Predictions of a model fitted to DFT for known or invented materials (not calculations).

formula	symmetry	method	result
trigonal LaAuV₂O₈	No. 164	ML-r²SCAN shifted to the HSE06 gap + spin-orbit coupling	predicted offset of the absorption onset above the band gap 0.108 eV
Sc2SiGa	P4/mmm	ML-r2SCAN meta-GGA	optical dielectric constant (imaginary part, 633 nm) 19.8
rhombohedral MnGa₂As₂O₇	No. 155	ML-r²SCAN shifted to the HSE06 gap	energy at which direct absorption first reaches 10 per micrometre 5.33 eV
Ta8Cd8Br7ClO24	P21/c	ML-r2SCAN meta-GGA	predicted minimum direct band gap with spin-orbit coupling 2.84 eV
monoclinic Ta₃PdC	No. 12	ML-r2SCAN meta-GGA	interband part of Im ε(ω) at a photon energy of 1.25 eV 34.0
HfRh6Ga5	Cmmm	ML-r2SCAN meta-GGA	optical reflectivity R at 650 nm 46.5 %
tetragonal K₃NiH₅	No. 127	ML-r²SCAN shifted to the HSE06 gap	Δn at 589 nm 0.0178
orthorhombic Ag₈Zn₄P	No. 42	ML-r2SCAN meta-GGA	interband part of Im ε(ω) at a photon energy of 2 eV 21.1
orthorhombic MoRuRhAg	No. 47	ML-r2SCAN meta-GGA	Poisson ratio 0.314
cubic K₂Ca₃Al₂F₁₄	No. 199	ML-r2SCAN meta-GGA	highest longitudinal-optic mode frequency at the Brillouin zone centre 677 cm⁻¹
tetragonal Mn₂Cr₄Pd₃	No. 75	ML-r2SCAN meta-GGA	interband part of Im ε(ω) at a photon energy of 1.5 eV 26.3
hexagonal HfNbB₄	No. 191	ML-r2SCAN meta-GGA	unscreened Drude plasma frequency ħω_p 7.19 eV